Machine-learning estimates, not calculations

Cu diffusing interstitially in zincblende SeZn (q = +2) was studied in ML-estimated r²SCAN, where its migration barrier equals 0.33 eV.